# Estimates from a network trained on simulations for real and hypothetical materials (not simulated directly)

- (0 0 1) Sr₂Ir₂Al surface [No. 15]: ML-RPBE adsorption energy of S by RPBE -2.6 eV
- SrCaCd₂F₈ [No. 119]: ML-r²SCAN hole mass 5 m_e
- BaTa2O6 [Pbam], N on O's site: ML-HSE06 (remark: further charges may be stable) transition level above valence band (+1/0) 1.4 eV
- Nb₂O₅-PbO glass (molar ratio 68.1:31.9): ML-r²SCAN+rVV10 (remark: a learned potential made the glass) density 5.0 g/cm³
- Rh14CoSi [Cmmm], (010) surface: ML-r²SCAN surface energy 2.3 J/m2
- SiO₂-K₂O-BaO glass (molar ratio 79.3:11.7:8.9): ML-r²SCAN with HSE06's shift (remark: a learned potential made the glass; this method failed a lab check) estimated Tauc gap 6.2 eV
- (0 6 1) Sc₂InO surface [No. 63]: ML-r²SCAN work function 3.6 eV
- TiV₅Mo₆ [No. 71]: ML-r²SCAN plasma frequency 6.9 eV